{"formula": "Na2Ni(OH)4", "sg": "Pna21", "xc": "ML-hybrid DFT (HSE06)", "predicted band gap [eV]": 4.7}
{"formula": "Cu3Au(111) on LiF(110) (rock salt structure)", "xc": "ML-r²SCAN+rVV10 with HSE06 band edges", "electron barrier [eV]": 6.2}
{"formula": "orthorhombic AuIn3Te5", "sg": "C222", "case": "(010) surface plane", "xc": "ML-DFT (r2SCAN)", "surface energy [J/m²]": 0.2}
{"formula": "trigonal Ti4Al2Tl6S15", "sg": "P3", "xc": "ML-r²SCAN+rVV10", "electron effective mass [electron masses]": 3}
{"formula": "cubic AlV2Cu9Se12", "sg": "P-43m", "case": "antisite vanadium on the copper sublattice, in the growth environment that most promotes this defect", "xc": "ML-r²SCAN with HSE06 band edges", "remark": "further charges may be stable", "formation energy with Fermi level in mid gap [eV]": 1.4}
{"formula": "monoclinic CaRhF5", "sg": "P21/c", "xc": "ML-hybrid DFT (HSE06)", "predicted band gap [eV]": 3.6}
{"formula": "monoclinic W2SeS3", "sg": "Pm", "case": "antisite sulfur on the selenium sublattice, in the growth environment that most promotes this defect", "xc": "ML-r²SCAN+rVV10 with HSE06 band edges", "remark": "further charges may be stable", "formation energy with Fermi level in mid gap [eV]": -0.1}
{"formula": "hexagonal HoCuPb", "sg": "P63mc", "case": "(10-10) surface plane", "xc": "ML-DFT (r2SCAN)", "work function [eV]": 3.6}
{"formula": "orthorhombic PtRhZn6", "sg": "Immm", "xc": "ML-DFT (r2SCAN)", "plasma frequency [eV]": 6.0}
{"formula": "monolayer indium monoselenide supported on tantalum nitride (110)", "xc": "ML-r²SCAN+rVV10", "unrelaxed work of separation [J/m²]": 4.0}
{"formula": "monoclinic TbNdTa2O8", "sg": "C2/c", "case": "substitutional tungsten impurity at the tantalum site", "xc": "ML-r²SCAN with HSE06 band edges", "remark": "further charges may be stable; 4f levels left out", "transition level above valence band (0/-1) [eV]": 4.6}
{"formula": "rhombohedral Na2MgMnF6", "sg": "R3", "xc": "ML-r²SCAN+U", "formation energy [eV per atom]": -3.3}
{"formula": "orthorhombic Ba3Sb2O", "sg": "Pbam", "case": "substitutional nitrogen impurity at the oxygen site", "xc": "ML-r²SCAN+rVV10 with HSE06 band edges", "remark": "further charges may be stable", "transition level above valence band (0/-1) [eV]": 0.4}
{"formula": "orthorhombic LiSrN", "sg": "Pnma", "xc": "ML-DFT (r2SCAN)", "formation energy [eV per atom]": -0.6}
{"formula": "lithium(110) on α-MoB-type molybdenum monoboride (110)", "xc": "ML-r²SCAN+rVV10", "remark": "this method failed a lab check", "work of separation [J/m²]": 2.4}
{"formula": "amorphous Ta0.51Hf0.44Si0.05O2.25", "xc": "ML-r²SCAN+rVV10", "remark": "a learned potential made the glass", "formation energy [eV/atom]": -3.3}
{"formula": "Sr3Ta2Al6O17", "sg": "P1", "xc": "ML-DFT (r2SCAN)", "electron effective mass [electron masses]": 1.4}
{"formula": "rhombohedral Ca4MgS5", "sg": "R-3m", "case": "(0001) surface plane, from the bulk band edges", "xc": "ML-hybrid DFT (HSE06)", "ionization energy [eV]": 5.4}
{"formula": "Pm-3m ScAl3(111) on Cmc21 Ge2ON2(100)", "xc": "ML-r²SCAN+rVV10 with HSE06 band edges", "remark": "this method failed a lab check", "electron barrier [eV]": 1.3}
{"formula": "Sc3CoC4/AlGaN2(10-10) stack", "xc": "ML-r²SCAN with HSE06 band edges", "remark": "this method failed a lab check", "electron barrier [eV]": 1.9}
{"formula": "BeCN2", "sg": "I-4m2", "xc": "an ML model of an optimally tuned hybrid with spin-orbit coupling", "predicted band gap [eV]": 6.0}
{"formula": "cobalt(0001) on MnP-type nickel germanide (011)", "xc": "ML-r²SCAN+rVV10", "remark": "this method failed a lab check", "work of separation [J/m²]": 2.9}
{"formula": "amorphous Si0.41B0.27Ca0.19Bi0.13O1.61", "xc": "ML-r²SCAN with HSE06's shift", "remark": "a learned potential made the glass; this method failed a lab check", "predicted Tauc gap [eV]": 5.0}
{"formula": "Rb6Ir7Pd7", "sg": "Pn-3m", "xc": "ML-DFT (r2SCAN)", "phonon-limited resistivity at 300 K [μΩ cm]": 60}